Estimated by a model fitted to DFT

ML-estimated r²SCAN+rVV10 run on Hf3Ge(100) grown on TaIr3(100) finished: W_sep = 5.51 J/m2
ML-estimated r²SCAN+rVV10 run on AgLaOS(102) grown on ZnAl2Te4(100) finished: W_sep = 0.36 J/m2
ML-estimated r²SCAN+rVV10 run on Cmcm SrSn(001) on Pnma SrCO3(001) (remark: this method failed a lab check: work of separation) finished: W_sep = 0.81 J/m2
ML-estimated r²SCAN+rVV10 run on Mg(0001) on NbSi2(0001) (C40 structure) (remark: this method has passed no lab check, and failed one on pairs that react) finished: W_sep = 2.07 J/m2